Surrogate-model predictions

Within ML-estimated hybrid DFT (HSE06), the complex formed by gallium substituting for silicon and boron substituting for silicon in 3C-silicon carbide is found to have a binding energy E_b (B_Si^× + Ga_Si^× → (B_Si-Ga_Si)^×, positive means attraction) of 0.47 eV.